Surrogate-model predictions

When Tl(10-10)/K2PtCl4(100) is calculated with ML-predicted r2SCAN+rVV10 (remark: this method failed a lab check: work of separation), the separation work is 0.25 J m⁻².

We ran ML-predicted r2SCAN+rVV10 on MgAl2Se4(0001)/CdCl2(0001) and found that its separation work is 0.23 J m⁻².